Estimates, from a fitted model

Each compound, then its ML-estimated formation enthalpy [eV atom⁻¹]
rubidium potassium praseodymium bromide (Rb2KPrBr6) (No. 225) is -2.12
Rb5SnSb2I3Br12 is -1.21
SrH2O2 is -2.01
rubidium molybdenum fluoride (Rb2MoF6) (No. 164) is -2.92
intermetallic Mn4Sn is -0.05
potassium titanium oxide (K2Ti3O7) (No. 11) is -3.05
AgPdO2 is -0.45
bismuth sulfide (Bi8S9) is -0.31